Output of a DFT surrogate for possibly hypothetical materials (not first-principles results)

[ML-r2SCAN+rVV10] AlAsO4 (I41md), (100) surface: ionization potential = 8.2 eV